These calculated values have been blurred a little, so none is exact

* monoclinic hafnium dioxide, carbon–indium defect pair (C_O–In_Hf): approximate HSE (remark: the host may rearrange around C_O–In_Hf(+2)) association energy for C_O³⁺ + In_Hf⁻ -> (C_O-In_Hf)²⁺ (isolated defects minus complex) 1.01 eV
* zincite (zinc(II) oxide), gallium–silicon defect pair (Ga_Zn–Si_Zn): approximate HSE association energy for neutral defects (isolated defects minus complex) -1.38 eV
* cubic Y2O3 (Ia-3), interstitial O next to interstitial O: approximate HSE association energy for O_i⁺ + O_i⁺ -> (O_i-O_i)²⁺ (isolated defects minus complex) -0.34 eV
* w-aluminum nitride, hydrogen–nitrogen defect pair (H_i–N_i): approximate HSE association energy for H_i⁺ + N_i⁰ -> (H_i-N_i)⁺ (isolated defects minus complex) 1.74 eV
* InGaZnO4 (IGZO) (P2/m), hafnium–lithium defect pair (Hf_In–Li_Zn), chemically ordered alloy: approximate HSE association energy for Hf_In⁺ + Li_Zn⁰ -> (Hf_In-Li_Zn)⁺ (isolated defects minus complex) 0.24 eV
* monoclinic gallia, nitrogen–lithium defect pair (N_O–Li_i): approximate HSE association energy for N_O⁺ + Li_i⁺ -> (N_O-Li_i)²⁺ (isolated defects minus complex) -0.18 eV
* 2H-molybdenum(IV) sulfide (P6_3/mmc), fluorine–nitrogen defect pair (F_S–N_S): approximate HSE association energy for F_S⁺ + N_S⁻ -> (F_S-N_S)⁰ (isolated defects minus complex) 1.02 eV
* antiferrodistortive strontium titanium oxide, aluminum–scandium defect pair (Al_Ti–Sc_Ti): approximate HSE (remark: sensitive to the host's soft mode; the perfect host can distort, which the reference lacks; the host may rearrange around Al_Ti–Sc_Ti(0)) association energy for neutral defects (isolated defects minus complex) 0.65 eV
* diamond cubic Si (Fd-3m), Se on Si's site next to interstitial Ni: approximate HSE association energy for Se_Si²⁺ + Ni_i⁰ -> (Se_Si-Ni_i)²⁺ (isolated defects minus complex) 0.27 eV
* 4H-silicon carbide, nitrogen–silicon defect pair (N_C–Si_C): approximate HSE association energy for E_F at the CBM (isolated defects minus complex) -0.36 eV
* baddeleyite (zirconium oxide), titanium–vacancy defect pair (Ti_Zr–V_O): approximate HSE association energy for Ti_Zr⁺ + V_O²⁺ -> (Ti_Zr-V_O)³⁺ (isolated defects minus complex) -0.14 eV
* ordered Hf0.5Zr0.5O2 (Pc), lanthanum–silicon defect pair (La_Zr–Si_Hf), chemically ordered alloy: approximate HSE association energy for E_F at midgap (isolated defects minus complex) 1.15 eV